# Approximate values from a learned model for real and hypothetical materials (not simulated directly)

With ML-r²SCAN with HSE06's shift, we obtain for amorphous BiPbZnO<sub>x</sub> (Bi:Pb:Zn = 60:23:17) (remark: a learned potential made the glass; this method failed a lab check) a predicted Tauc gap of 2.91 eV.